A machine-learned model estimated all of the following values to approximate the stated functional; they are not calculations or measurements. Some random noise has been added.

Note that the estimated HSE06 neutral complex binding energy for Al2O3 (R-3c) containing N on the O sublattice and Br on the O sublattice as nearest neighbours is about 5.04 eV.
Here the interface segregation energy (referenced to the dopant inside the semiconductor, negative if the best interface site attracts it) for amorphous La0.6Al0.4O1.5 on Ge(001) with the C_Ge substitutional defect at the interface (remark: an idealized interface; a learned potential made the glass) is given by estimated r2SCAN as about -1.7 eV.
The pair binding energy (energy of the isolated neutral defects minus that of the neutral pair) that estimated HSE06 assigns to Zr occupying one Si site adjacent to a single vacancy in silicon is 3.1 eV.
Method: estimated HSE06; property: pair binding energy (neutral charge states, negative if unbound); structure: one Li atom in an interstitial position as a nearest neighbour of the vanadium-on-In substitution in bixbyite In2O3; value: 0.2 eV.
Question: For the Cl interstitial at the interface of Ge(111) with an overlayer of Nb5Si3 (relaxed from COD 1528784) (remark: an idealized interface), what is the interfacial segregation energy in estimated r2SCAN? Answer: about -3.0 eV.
For the defect-pair binding energy of Ni at an interstitial site and substitutional Sb on the O site in adjacent positions in the CeO2 (Fm-3m) lattice (remark: all defects neutral), estimated HSE06 yields 1.69 eV.
With the estimated r2SCAN+rVV10 functional, the relaxed separation work (lower of the values for leaving the impurity on the film or on the substrate) for Ta(110) on Ta2O5(100) (B-type pentoxide structure) with a sheet density of 1.1e15 Mg atoms per cm² trapped beneath the film (remark: this method failed a lab check: a work of adhesion's change between two substrates) works out to 2.63 J/m2.
